formula & space group & case & theory & result \\
\hline
Al$_{3}$CoPd & P3m1 & (11-20) face & an ML model of the study of adsorption in HSE06 (starting from r2SCAN's structures) & adsorption energy of CO by HSE06 -1.87 eV \\
Ti6CTe & R-3m & (11-20) surface & ML-DFT (r2SCAN) & adsorption energy of H by r2SCAN -1.24 eV \\
C$_{4}$OZr$_{8}$ & P-4m2 & (001) face & ML-DFT (r2SCAN) & adsorption energy of F by r2SCAN -3.01 eV \\
CCaFe$_{2}$Si & Cmcm & (130) face & ML-RPBE & adsorption energy of H by RPBE -0.72 eV \\
AlCo$_{3}$Ir$_{2}$Sn$_{4}$ & R-3m & (10-110) face & ML-DFT (r2SCAN) & adsorption energy of F by r2SCAN -1.04 eV \\
Ga$_{4}$Ir$_{3}$MgSr$_{2}$ & P-4m2 & (112) face & an ML model of the study of adsorption in HSE06+D4 (starting from r2SCAN's structures) & adsorption energy of O by HSE06+D4 -0.71 eV \\
AlCHf$_{3}$ & Cmcm & (010) face & ML-RPBE & adsorption energy of N by RPBE -2.36 eV \\
Ti3TmC & C2/m & (010) surface & an ML model of the study of adsorption in HSE06+D4 (starting from r2SCAN's structures) & adsorption energy of NH3 by HSE06+D4 -1.49 eV \\
CdCu$_{6}$O$_{8}$ & Fm-3m & (111) face & an ML model of the study of adsorption in HSE06 (starting from r2SCAN's structures) & adsorption energy of N by HSE06 2.30 eV \\
Bi$_{3}$GaHf$_{3}$Rh$_{3}$ & Pmmn & (001) face & ML-RPBE & adsorption energy of CO by RPBE -0.22 eV \\
Fe$_{2}$LuO$_{6}$Y & Pmc2$_{1}$ & (010) face & ML-DFT (r2SCAN) & adsorption energy of F by r2SCAN -0.43 eV \\
Cs2NiO2 & I4/mmm & (114) surface & ML-RPBE & adsorption energy of H by RPBE -0.24 eV \\
AgIn$_{2}$Y$_{3}$ & P-3m1 & (0001) face & an ML model of the study of adsorption in HSE06+D4 (starting from r2SCAN+rVV10's structures) & adsorption energy of H by HSE06+D4 -0.72 eV \\
IrLa & P-6m2 & (0001) surface & ML-RPBE & adsorption energy of C by RPBE 2.11 eV \\
Ge$_{4}$Hf$_{3}$Ni$_{4}$ & Immm & (100) face & ML-RPBE & adsorption energy of OH by RPBE -1.69 eV \\
AlNY$_{3}$ & Cmcm & (110) face & ML-DFT (r2SCAN) & adsorption energy of H2O by r2SCAN -1.14 eV \\